Q: What does ML-DFT (r2SCAN) give for BaSrCuB$_{2}$O$_{6}$ (space group P2, No. 3)?
A: The vibrational contribution to the free energy at 100 K is 83.1 meV/atom.

Q: What does ML-DFT (r2SCAN) give for PbZn$_{2}$Se$_{3}$ (space group Cc, No. 9)?
A: The maximum shear piezoelectric coefficient d is 19.1 pC/N.

Q: What does ML-r2SCAN with HSE06 band edges give for substitutional Li on the Hg site in AgHg$_{2}$GaS$_{4}$ (space group Pmn2$_{1}$, No. 31) (in the growth that favours it most) (remark: further charges may be stable)?
A: The charge-state -1 formation energy (E$_{F}$ at the VB maximum) is 0.96 eV.

Task: estimate the ML-DFT (r2SCAN) result for La2Ni4GaAl (space group P-3m1).
Answer: worst-axis ρ$_{0λ}$ 20.2 ×10⁻¹⁶ Ω m²

Task: estimate the ML-DFT (r2SCAN) result for Ba3Ge6O9N4 (space group P3).
Answer: maximum shear piezoelectric coefficient d 7.0 pC/N

Task: estimate the ML-r2SCAN+rVV10 result for Cu(111) on Si3N4(10−10) (α-silicon nitride structure) (remark: this method failed a lab check).
Answer: Young's contact angle 89 degrees

Task: estimate the ML-DFT (r2SCAN) result for Sr$_{2}$HfS$_{3}$F$_{2}$ (space group Pnma, No. 62).
Answer: lattice contribution to the static dielectric constant 8.6

Task: estimate the ML-DFT (r2SCAN) result for Y$_{3}$In$_{3}$Sn (space group P2$_{1}$/c, No. 14).
Answer: ρ·λ 31.1 ×10⁻¹⁶ Ω m²

Task: estimate the ML-DFT (r2SCAN) result for Rh$_{2}$PtAs (space group P4/mmm, No. 123).
Answer: colour parameter L* 84.0

Q: What does ML-DFT (r2SCAN) give for Mg$_{3}$AlFe$_{8}$Au$_{12}$ (space group Pbam, No. 55)?
A: The imaginary part of the interband dielectric function at 2 eV is 15.6.

Task: estimate the ML-r2SCAN+rVV10 result for Y$_{15}$Sn$_{2}$Pd$_{2}$RuRh$_{4}$ (space group Pbam, No. 55).
Answer: θ$_{Debye}$ 229 K

Q: What does ML-r2SCAN+rVV10 give for Li4Cr3Sb4 (space group Immm)?
A: The formation enthalpy with spin-orbit coupling is -0.32 eV/atom.

Q: What does ML-DFT (r2SCAN) give for MgAu$_{3}$Zn$_{4}$ (space group R-3m, No. 166)?
A: The colour parameter L* is 88.7.

Task: estimate the ML-DFT (r2SCAN) result for Pd$_{3}$B$_{2}$ (space group Pmn2$_{1}$, No. 31).
Answer: elastic modulus c$_{13}$ 157 GPa

Task: estimate the ML-r2SCAN+rVV10 result for Ag$_{3}$Rh$_{3}$ZrS$_{8}$ (space group R-3m, No. 166).
Answer: θ$_{Debye}$ 235 K

Q: What does ML-DFT (r2SCAN) give for Sr$_{2}$ScTi$_{2}$MnAs$_{2}$O$_{12}$ (space group I4/mmm, No. 139)?
A: The total magnon bandwidth W$_{mag}$ is 25 meV.

Q: What does ML-DFT (r2SCAN) give for Sc$_{2}$Rh$_{3}$Ir$_{3}$B$_{4}$ (space group P2/m, No. 10)?
A: The elastic modulus c$_{11}$ is 439 GPa.

Q: What does ML-r2SCAN+rVV10 shifted to the HSE06 gap give for HgIn$_{2}$Te$_{4}$ (space group P222$_{1}$, No. 17)?
A: The Abbe number (ν$_{d}$) is 5.97.

Task: estimate the ML-DFT (r2SCAN) result for Ca2AgGa3 (space group P63/mmc).
Answer: lowest bulk plasmon energy 12.6 eV

Q: What does ML-DFT (r2SCAN) give for Sr2Mg9In3Ga3Ag (space group C2/c)?
A: The Drude plasma energy (maximum over directions) is 3.88 eV.

Task: estimate the ML-DFT (r2SCAN) result for melilite-type Ba$_{2}$ZnGe$_{2}$O$_{7}$.
Answer: max. longitudinal piezo coefficient e 0.08 C m⁻²

Q: What does ML-DFT (r2SCAN) give for Sr$_{9}$Nb$_{9}$Zn$_{3}$Mo$_{7}$Au$_{3}$ (space group C2/m, No. 12)?
A: The luminous transmittance T$_{lum}$ for a 10 nm thin film is 23.5 %.

Task: estimate the ML-DFT (r2SCAN) result for FeNi$_{2}$Au (space group Pmmm, No. 47).
Answer: unscreened Drude plasma frequency ħω_p 6.27 eV

Task: estimate the ML-r2SCAN+rVV10 result for SrCaBeSb$_{2}$ (space group Cmc2$_{1}$, No. 36).
Answer: largest phonon frequency in the Brillouin zone 442 1/cm